Surrogate-model predictions

compound; functional; separation work [J/m²]
hexagonal Lu(0001)/cubic YRh2(110) junction; ML-predicted r²SCAN+rVV10; 4.1
monoclinic ZrTe3(10-1)/hexagonal YSi2(10-11) junction; ML-predicted r²SCAN+rVV10; 1
tetragonal Ba2PbO4(001)/monoclinic MnPS3(001) junction; ML-predicted r²SCAN+rVV10; 0.4
TiSi2(001) [Cmcm]/cubic YbIn(110) junction; ML-predicted r²SCAN+rVV10; 2